Zn (Fd-3m), Zn migration by the interstitial mechanism, path: the easiest; ML-r2SCAN on a learned potential's paths; activation energy for migration: 0.01 eV